Approximate values: calculated results with some random noise added.

Approximate HSE06 with spin–orbit coupling predicts the valence band offset ΔE<sub>v</sub> (positive if lower in the second layer) for Si0.71875Ge0.28125/Si0.53125Ge0.46875 on Si0.5Ge0.5(001) to be about -0.10 eV.
Going by approximate HSE06 with spin–orbit coupling, the valence band offset ΔE<sub>v</sub> (positive if lower in the second layer) for the InSb<sub>0.9375</sub>As<sub>0.0625</sub>/Ga<sub>0.4375</sub>In<sub>0.5625</sub>Sb heterojunction, (001) orientation, at the in-plane lattice constant of InP<sub>0.0625</sub>Sb<sub>0.9375</sub> (remark: a layer has next to no gap) should be -0.1 eV.
Approximate HSE06 with spin–orbit coupling predicts the valence band offset ΔE<sub>v</sub> (positive if lower in the second layer) for InP/In0.6875Al0.3125As0.1875P0.8125 on InP(001) to be -0.04 eV.
For the CdTe<sub>0.9375</sub>Se<sub>0.0625</sub>/Zn<sub>0.5625</sub>Hg<sub>0.4375</sub>Te heterojunction, (001) orientation, at the in-plane lattice constant of CdTe, the valence band offset ΔE<sub>v</sub> (positive if lower in the second layer) expected from approximate HSE06 with spin–orbit coupling is -0.5 eV.
Estimated valence band offset ΔE<sub>v</sub> (positive if lower in the second layer) for the In<sub>0.125</sub>Al<sub>0.875</sub>As<sub>0.8125</sub>P<sub>0.1875</sub>/GaAs heterojunction, (001) orientation, at the in-plane lattice constant of GaAs (approximate HSE06 with spin–orbit coupling): -0.44 eV.
For reference, the approximate HSE06 with spin–orbit coupling valence band offset ΔE<sub>v</sub> (positive if lower in the second layer) for the In<sub>0.1875</sub>Al<sub>0.8125</sub>As<sub>0.125</sub>P<sub>0.875</sub>/In<sub>0.0625</sub>Al<sub>0.9375</sub>As<sub>0.625</sub>P<sub>0.375</sub> heterojunction, (001) orientation, at the in-plane lattice constant of GaAs is 0.0 eV.
Modelling the Ge<sub>0.78125</sub>Si<sub>0.21875</sub>/Ge<sub>0.5</sub>Si<sub>0.5</sub> heterojunction, (001) orientation, at the in-plane lattice constant of Si<sub>0.5</sub>Ge<sub>0.5</sub> with approximate HSE06 with spin–orbit coupling, one finds that the valence band offset ΔE<sub>v</sub> (positive if lower in the second layer) is 0.13 eV.
Estimated valence band offset ΔE<sub>v</sub> (positive if lower in the second layer) for β-Al0.25Ga1.75O3/β-Al0.75In0.25GaO3 on β-Ga2O3(−201) (remark: this method failed a lab check: barrier for holes) (approximate dielectric-dependent hybrid with spin–orbit coupling): -0.2 eV.
According to approximate HSE06 with spin–orbit coupling, the valence band offset ΔE<sub>v</sub> (positive if lower in the second layer) for the Ga<sub>0.1875</sub>Al<sub>0.8125</sub>As/GaP<sub>0.625</sub>As<sub>0.375</sub> heterojunction, (001) orientation, at the in-plane lattice constant of GaAs equals -0.15 eV.
We consider Al0.9375Ga0.0625N/Al0.8125Ga0.1875N on GaN(0001) (remark: this method failed a lab check: barrier for holes), for which the approximate HSE06 with spin–orbit coupling valence band offset ΔE<sub>v</sub> (positive if lower in the second layer) is about 0.08 eV.
